Estimated by a model fitted to DFT

formula, space group, system, theory, remark, +2/+1 level below the conduction band minimum [eV]
monoclinic HfO2, P21/c, Sn on Hf's site next to interstitial N, ML-estimated HSE06, shallow levels aren't counted, 3.65